Estimated by a model fitted to DFT

At the ML-r²SCAN+rVV10 level, TaSi₂(101̄1) on a PdHg(101) substrate shows an interfacial work of separation of 2.55 J/m2.
According to ML-r²SCAN+rVV10, I4/mmm WSi2(110) on Fm-3m BaF2(111) (remark: this method failed a lab check: work of separation) has an interfacial work of separation of 1.07 J/m2.
At the ML-r²SCAN+rVV10 level, PrCd(110) on a Zr₃Si(100) substrate shows an interfacial work of separation of 2.49 J/m2.
According to ML-r²SCAN+rVV10, Fm-3m DyH2(111) on P42/mnm CoF2(100) (remark: this method failed a lab check: work of separation) has an interfacial work of separation of 2.06 J/m2.
At the ML-r²SCAN+rVV10 level, ThTe(110) on a SrS(100) substrate (remark: this method failed a lab check: work of separation) shows an interfacial work of separation of 0.67 J/m2.
At the ML-r²SCAN+rVV10 level, P63/mmc Pt2Si3(10-10) on P63/mmc MnSb(10-10) shows an interfacial work of separation of 1.55 J/m2.
According to ML-r²SCAN+rVV10, ZrRu(100) on a CoSn₂(110) substrate has an interfacial work of separation of 3.52 J/m2.
According to ML-r²SCAN+rVV10, ZnTe(111)B on an AlSb(111)B substrate has an interfacial work of separation of 0.82 J/m2.
At the ML-r²SCAN+rVV10 level, MgPd(110) on a Mg₃Sb₂(101̄1) substrate (remark: this method failed a lab check: work of separation) shows an interfacial work of separation of 1.3 J/m2.
At the ML-r²SCAN+rVV10 level, YRh₂(111) on a ZrNi₃(0001) substrate shows an interfacial work of separation of 3.92 J/m2.
At the ML-r²SCAN+rVV10 level, Fm-3m Ag(111) on P21/c MoO2(010) shows an interfacial work of separation of 0.83 J/m2.
According to ML-r²SCAN+rVV10, I4/mcm CuAl2(101) on Im-3m Li(110) has an interfacial work of separation of 1.79 J/m2.
According to ML-r²SCAN+rVV10, Os(0001) on NiSi(210) (MnP structure) (remark: this method has passed no lab check, and failed one on pairs that react) has an interfacial work of separation of 4.11 J/m2.
At the ML-r²SCAN+rVV10 level, Fm-3m NiSi2(110) on P63/m Nb3Te4(10-10) shows an interfacial work of separation of 1.59 J/m2.
At the ML-r²SCAN+rVV10 level, P-3m1 SnS2(0001) on 6H SiC(0001)A shows an interfacial work of separation of 1.02 J/m2.
At the ML-r²SCAN+rVV10 level, Pnma PdGe(101) on P21/m Ir4Si5(001) shows an interfacial work of separation of 2.59 J/m2.
At the ML-r²SCAN+rVV10 level, Cmcm AgCuS(001) on Fm-3m HgF2(111) shows an interfacial work of separation of 1.34 J/m2.
At the ML-r²SCAN+rVV10 level, HfB₁₂(100) on a Cu₃TaS₄(110) substrate (remark: this method failed a lab check: work of separation) shows an interfacial work of separation of 1.24 J/m2.
At the ML-r²SCAN+rVV10 level, Pm-3m LaMg(111) on P3121 AlPO4(0001) (remark: this method failed a lab check: work of separation) shows an interfacial work of separation of 2.31 J/m2.
At the ML-r²SCAN+rVV10 level, InSe(0001) (P6̄m2) on a hexagonal MoTe₂(0001) substrate shows an interfacial work of separation of 0.24 J/m2.
According to ML-r²SCAN+rVV10, I4/mmm Ba2ZrS4(001) on Fm-3m KI(100) has an interfacial work of separation of 0.54 J/m2.
According to ML-r²SCAN+rVV10, Y₂BiO₂(101) on a RbYS₂(0001) substrate (remark: this method failed a lab check: work of separation) has an interfacial work of separation of 0.7 J/m2.
According to ML-r²SCAN+rVV10, Ir(001) on Al-ended Ti3AlC2(0001) (312 MAX structure) (remark: this method has passed no lab check, and failed one on pairs that react) has an interfacial work of separation of 5.71 J/m2.
At the ML-r²SCAN+rVV10 level, Pm-3m HfIr3(100) on P21/m Bi2In4S9(100) (remark: this method failed a lab check: work of separation) shows an interfacial work of separation of 2.81 J/m2.
According to ML-r²SCAN+rVV10, Pb(111) on a BaNbO₃(100) substrate has an interfacial work of separation of 0.94 J/m2.
According to ML-r²SCAN+rVV10, Pm-3m NbIr3(111) on Cmcm YGe3(010) has an interfacial work of separation of 3.99 J/m2.
According to ML-r²SCAN+rVV10, AgScSe₂(101̄0) on a TiO₂(110) (P4₂/mnm) substrate has an interfacial work of separation of 1.21 J/m2.
At the ML-r²SCAN+rVV10 level, Nb₃Pt(110) on an Os(0001) substrate shows an interfacial work of separation of 5.49 J/m2.
At the ML-r²SCAN+rVV10 level, P-6m2 NbN(10-10) on R-3 BaSnF6(01-12) (remark: this method failed a lab check: work of separation) shows an interfacial work of separation of 0.59 J/m2.
At the ML-r²SCAN+rVV10 level, the ZnO(112̄0)–Zn(0001) interface (remark: this method failed a lab check: a work of adhesion's change between two substrates) shows an interfacial work of separation of 1.02 J/m2.
At the ML-r²SCAN+rVV10 level, Ti₉Se₂(010) on an Ir(111) substrate shows an interfacial work of separation of 3.95 J/m2.
At the ML-r²SCAN+rVV10 level, TiAl(110) on an AlInN₂(110) [wurtzite (10-10)] substrate (remark: this method failed a lab check: work of separation) shows an interfacial work of separation of 2.46 J/m2.